TiNi2Ga on top of c-BN(110) / ML-r2SCAN with HSE06 band edges (remark: this method failed a lab check) / n-SBH: 2.98 eV